- In4GeS4 in Cc: ML-r2SCAN and r2SCAN+rVV10 ε_inf 10.0
- GaIn₂P₃(116) surface in I4̄m2, no. 119: ML-DFT-r2SCAN VBM depth below vacuum 5.45 eV
- Fe5Ag2SeS8 in P21, (100) surface, from the bulk band edges: ML-DFT-HSE06 VBM depth below vacuum 6.63 eV
- Cd₅CuSr₆(123) surface in Immm, no. 71: ML-DFT-r2SCAN WF 2.80 eV